Estimated by a model fitted to DFT

* P21212 Pd7Se4 (010) on I4/mcm pentatungsten trisilicide (101): surrogate r2SCAN+rVV10 work of interfacial separation 3.2 J/m^2
* Fd-3m TiW (111) [bcc (111)] on Fm-3m praseodymium dihydride (110): surrogate r2SCAN+rVV10 work of interfacial separation 2.5 J/m^2
* Pm-3m TmIn3 (110) on I4/mcm Ta2Ni (211): surrogate r2SCAN+rVV10 work of interfacial separation 3.2 J/m^2
* Pm-3m Ti3InN(100) on F-43m BeTe(110): surrogate r2SCAN+rVV10 (remark: this method failed a lab check: work of separation) work of interfacial separation 1.4 J/m^2
* P4/nmm Ba2OTe (001) on Pnnm osmium diphosphide (010): surrogate r2SCAN+rVV10 work of interfacial separation 0.5 J/m^2
* Pnma SRO (100) on P-3m1 platinum diselenide (0001): surrogate r2SCAN+rVV10 work of interfacial separation 0.9 J/m^2
* P63/mmc Os(0001) on Fd-3m C(110): surrogate r2SCAN+rVV10 (remark: this method failed a lab check: work of separation) work of interfacial separation 4.9 J/m^2
* Fd-3m LaRh2 (110) on Fd-3m lanthanum hafnate (110): surrogate r2SCAN+rVV10 (remark: this method failed a lab check: work of separation) work of interfacial separation 1.3 J/m^2
* P6/mmm MgB2(10-10) on I41md NbAs(101): surrogate r2SCAN+rVV10 work of interfacial separation 3.3 J/m^2
* P-1 HZO (001) [baddeleyite (001)] on Fm-3m strontium oxide (100): surrogate r2SCAN+rVV10 work of interfacial separation 1.6 J/m^2
* tantalum monoboride (101) (CrB structure) with a rhodium (001) overlayer: surrogate r2SCAN+rVV10 (remark: this method has passed no lab check, and failed one on pairs that react) work of separation (WoS) 5.2 J/m^2
* C2/m tantalum diarsenide (20-1) on Im-3m niobium (110): surrogate r2SCAN+rVV10 work of interfacial separation 4.3 J/m^2
* Fm-3m silver (100) on I4/mmm molybdenum disilicide (001): surrogate r2SCAN+rVV10 work of interfacial separation 2.2 J/m^2
* P6/mmm yttrium disilicide (10-10) on R-3m Ti8C5 (01-12): surrogate r2SCAN+rVV10 work of interfacial separation 3 J/m^2
* R-3m NaHoS2 (10-14) on Cmc21 Ca3Ti2O7 (100): surrogate r2SCAN+rVV10 work of interfacial separation 1.3 J/m^2
* Fm-3m holmium nitride (100) on P42/mnm magnesium antimonate (100): surrogate r2SCAN+rVV10 work of interfacial separation 1.4 J/m^2